# Machine-learning estimates for possibly hypothetical materials (not simulated directly)

When the ThN(100)/OsAs₂(101) interface is calculated with ML-r2SCAN+rVV10 with HSE06 band edges (remark: this method failed a lab check), the Schottky barrier to the conduction band is 0.88 eV.

We ran ML-r2SCAN+rVV10 on LiZn₃In₄Se₈ (P1, no. 1) and found that its bulk modulus is 42.1 GPa.